# Approximate values from a learned model

## Ti3Pt5 on GaN(0001)
ML-DFT-r2SCAN results
specific interface energy γ$_i$: 1.45 J/m2

## ZnSe(001)/Pt$_3$Zn interface
ML-DFT-r2SCAN results
specific interface energy γ$_i$: 1.00 J/m2

## CdTe(001)/Er$_3$Si$_5$ interface
ML-DFT-r2SCAN results
specific interface energy γ$_i$: -0.01 J/m2

## InP(110)/ScSn$_2$ interface
ML-DFT-r2SCAN results
specific interface energy γ$_i$: 0.01 J/m2

## 4H-SiC(000-1)/Gd$_5$Si$_3$ interface
ML-DFT-r2SCAN results
specific interface energy γ$_i$: 1.58 J/m2

## ZnO(0001)/YGa$_6$ interface
ML-DFT-r2SCAN results
specific interface energy γ$_i$: -1.00 J/m2

## InGaAs$_2$(001)/TiCu interface
ML-DFT-r2SCAN results
specific interface energy γ$_i$: -0.27 J/m2

## InGaAs$_2$(001)/Ti$_3$Ga interface
ML-DFT-r2SCAN results
specific interface energy γ$_i$: 0.01 J/m2

## InAlAs$_2$(001)/Fe interface
ML-DFT-r2SCAN results
specific interface energy γ$_i$: 3.28 J/m2

## ZnO(0001)/TiB interface
ML-DFT-r2SCAN results
specific interface energy γ$_i$: -2.86 J/m2

## AlGaN$_2$(0001)/CoSi interface
ML-DFT-r2SCAN results
specific interface energy γ$_i$: 2.00 J/m2

## InGaAs$_2$(110)/WC interface
ML-DFT-r2SCAN results
specific interface energy γ$_i$: 2.49 J/m2